| Formula | Functional | Estimated bandgap of Al0.4375Ga0.5625As0.4375P0.5Sb0.0625 [eV] |
|---|---|---|
| In0.6875Ga0.3125As/Al0.4375Ga0.5625As0.4375P0.5Sb0.0625 on GaAs(001) | ML-HSE06+SOC | 1.76 |